Sr23HgSi8O40 in Pmm2 | ML-r2SCAN | mean electron effective mass 0.78 electron masses
C8H10N4O4Se in P-1 | ML-r²SCAN+rVV10 | mean electron effective mass 6.0 electron masses
Cd2Be2TeSe3 in C2 | ML-r²SCAN+rVV10 | mean electron effective mass 0.187 electron masses
C7H6N4O4 in P-1 | ML-r2SCAN | mean electron effective mass 6.5 electron masses
CrTiF6 in I4/mmm | ML-r²SCAN+U | mean electron effective mass 3.4 electron masses
RbLi3Br4 in Cmmm | ML-r²SCAN+rVV10 | mean electron effective mass 0.37 electron masses
Ga4Se3S in P63/mmc | ML-r²SCAN+rVV10 | mean electron effective mass 0.41 electron masses
NaTc12Br25 in P-1 | ML-r²SCAN+rVV10 | mean electron effective mass 10.0 electron masses
BaLi2Ge3Te3S3 in Cm | ML-r²SCAN+rVV10 | mean electron effective mass 0.43 electron masses
Mg4NiMn3O8 in C2/m | ML-r²SCAN+U | mean electron effective mass 1.85 electron masses
Ba5V3O12F in R-3 | ML-r²SCAN+U | mean electron effective mass 12.5 electron masses
strontium perchlorate in Fddd | ML-r2SCAN | mean electron effective mass 0.62 electron masses
Ba2Sr2Ni8V7SiO32 in P1 | ML-r²SCAN+U | mean electron effective mass 20.8 electron masses
Cs6ZrTe2Pb2S5 in Cmcm | ML-r²SCAN+rVV10 | mean electron effective mass 1.03 electron masses
ordered Hg0.5Cd0.5S in P-4m2 | ML-r2SCAN | mean electron effective mass 0.087 electron masses
NaAcTe2 in R-3m | ML-r²SCAN+rVV10 | mean electron effective mass 0.46 electron masses
SrPTe3 in P2_1/c | ML-r²SCAN+rVV10 | mean electron effective mass 0.87 electron masses
SmPb2O6(IO3) in Pbcm | ML-r2SCAN | mean electron effective mass 0.40 electron masses
AuV2O6 in Ibam | ML-r²SCAN+U | mean electron effective mass 4.7 electron masses
Mg2ZnHgSe4 in P1 | ML-r²SCAN+rVV10 | mean electron effective mass 0.179 electron masses
Ge2H7N7 in P-43m | ML-r²SCAN+rVV10 | mean electron effective mass 0.49 electron masses
SnGe2Te3 in Immm | ML-r²SCAN+rVV10 | mean electron effective mass 0.150 electron masses
LaGaN2 in P3_121 | ML-r2SCAN | mean electron effective mass 0.79 electron masses
ZnH29C18N11O18 in Cc | ML-r²SCAN+rVV10 | mean electron effective mass 11.4 electron masses
low-temperature tetragonal Pr2NiO4 | ML-r²SCAN+U | mean electron effective mass 0.79 electron masses
LiGaS2O8 in P-1 | ML-r²SCAN+rVV10, without spin-orbit coupling, over all directions | mean electron effective mass 0.62 electron masses
NaLiV2O6 in C2/c | ML-HSE06 with spin-orbit coupling where it matters, over all directions | mean electron effective mass 5.8 electron masses
Au2Fe4O7 in I4_1cd | ML-r2SCAN | mean electron effective mass 3.9 electron masses
Ba6BiP3 in P2_1/m | ML-r²SCAN+rVV10 | mean electron effective mass 0.57 electron masses
RbYF4 in Cmcm | ML-r2SCAN | mean electron effective mass 0.61 electron masses
lead bismuth niobate in Cmc2_1 | ML-r2SCAN | mean electron effective mass 1.19 electron masses
ScAs5O14 in P21 | ML-r2SCAN | mean electron effective mass 0.56 electron masses